Machine-learning estimates for real and hypothetical materials (not calculations)

* tetragonal Ag$_9$Ga$_4$BaSb in #119: ML-r2SCAN plasma energy 3.88 eV
* rhombohedral Sn$_3$Y$_8$AsTe$_3$ in #166: ML-r²SCAN+rVV10 plasma energy 2.17 eV
* LiSr4CeCd4P7 in P-1, neutral Cd vacancy, Cd-rich: ML-r²SCAN+rVV10 defect formation enthalpy ΔH$_f$ 2.01 eV
* Y2ScMn6ZnCo3Si2 in Immm: ML-r2SCAN elastic shear modulus 64 GPa
* orthorhombic LiLaSrS$_3$(0 0 1) in #63, from the bulk band edges: ML-r2SCAN ionisation energy 5.44 eV
* hexagonal Rh$_6$MoNb in #187: ML-r2SCAN plasma energy 4.86 eV
* monoclinic GaLiSiAs$_2$Te in #9: ML-r²SCAN+rVV10, without spin-orbit coupling, over all directions conduction-band effective mass 0.40 m0
* CsKWCl2F4 in C2/m: ML-r²SCAN+U estimated band gap 2.46 eV
* tetragonal TiAl$_3$(112) on cubic Si(110): ML-r²SCAN+rVV10 with HSE06 band edges (remark: this method failed a lab check) electron barrier height 0.51 eV
* Al$_3$Be in contact with amorphous HfO$_2$: ML-r2SCAN (remark: a learned potential made the glass) work of separation W$_{sep}$ without relaxation 2.31 J/m2
* trigonal AlCu$_2$La$_3$(01$\bar{1}$3) in #164: ML-r²SCAN+rVV10 vacuum work function 3.00 eV
* TiPt12In3 in Im-3m: ML-r2SCAN elastic shear modulus 78 GPa